crystal & functional & remark & band offset VBM(film) − VBM(substrate) [eV] \\
\hline
RbSmS2(0001) (R-3m)/ZrO2(111) (Fm-3m) & ML-r²SCAN+rVV10 with HSE06 band edges & 4f levels left out & 4.45 \\
PbCl2(001) (Pnma)/MgTe(11-20) (P6_3mc), coincidence cell 4 & ML-r²SCAN+rVV10 with HSE06 band edges & - & -2.07 \\
K2PtCl4(111) (P4/mmm)/Al2O3(01-12) (R-3c) & ML-r²SCAN+rVV10 with HSE06 band edges & - & 1.03 \\
P-4m2 AlInAs2(001) [zincblende (100)] on Fm-3m Li3As(110) & ML-r²SCAN+rVV10 with HSE06 band edges & - & -0.18 \\
AgScO2(01-12) (R-3m)/CaTa4O11(10-12) (P6_322) & ML-r²SCAN+rVV10 with HSE06 band edges & - & 1.03 \\
HfSe3(101) (P2_1/m)/Ga4GeO8(20-1) (C2/m) & ML-r²SCAN+rVV10 with HSE06 band edges & - & 4.18 \\
Cs2HgO2(110) (I4/mmm)/MoS2(0001) (P6_3/mmc) & ML-r²SCAN+rVV10 with HSE06 band edges & - & 0.35 \\
Xe(111) (Fm-3m)/Rb2Se(111) (Fm-3m) & ML-r²SCAN+rVV10 with HSE06 band edges & - & -4.45 \\
PbO(100) (Pbcm)/SrBi2O4(100) (C2/m) & ML-r²SCAN+rVV10 with HSE06 band edges & - & 0.10 \\
HfS2(0001) (P-3m1)/BaHBr(001) (P4/nmm) & ML-r²SCAN+rVV10 with HSE06 band edges & - & -0.52 \\
ZnSe(110) (F-43m)/BeO(10-10) (P6_3mc) & ML-r²SCAN+rVV10 with HSE06 band edges & - & 2.80 \\
I41/amd TaBO4(110) on Fm-3m BaTe(100) & ML-r²SCAN+rVV10 with HSE06 band edges & - & -4.11 \\